Approximate values from a learned model for materials that may not exist (not calculations).

At the ML-DFT-r2SCAN level, HgAl4P4Se (R3m) shows an optical dielectric constant calculated with r2SCAN of 7.89. At the ML-DFT-r2SCAN level, Rb4Ga4As6Pb3O22 (C2/c) shows a high-frequency dielectric constant of 3.23. At the ML-DFT-HSE06 level, MgHgO2 (R-3m) shows a high-frequency dielectric constant of 4.33. At the ML-DFT-HSE06 level, DyZn3Sb5P2 (P-1) shows a high-frequency dielectric constant of 16.6. According to ML-r2SCAN+rVV10 and PBEsol+U, Sc6MgTe10 (R-3m) has a high-frequency dielectric constant of 11.6. At the ML-r2SCAN and r2SCAN+rVV10 level, Ba4Bi4Se3S3O4 (Pc) shows a high-frequency dielectric constant of 7.99. According to ML-DFT-r2SCAN, Os4GeSi7 (Cc) has an optical dielectric constant calculated with r2SCAN of 18.4. According to ML-HSE06, on the structure from r2SCAN+U, Mg14ZnVO16 (Pmmm) has a high-frequency dielectric constant of 3.13.